Approximate values from a learned model for possibly hypothetical materials (not calculations).

We ran ML-HSE06 with spin-orbit coupling where it matters, over all directions on Ag2ZnSiTe2S2 (C2) and found that its average electron effective mass is 0.194 mₑ.

When Li6P3H10Ir (C2/c) is calculated with ML-r2SCAN meta-GGA, the average electron effective mass is 0.70 mₑ.

When ZnNi3B4O10 (P1) is calculated with ML-r2SCAN+U, the average electron effective mass is 19.3 mₑ.

When CuAl2PS2 (I-4m2) is calculated with ML-r2SCAN meta-GGA, the average electron effective mass is 0.47 mₑ.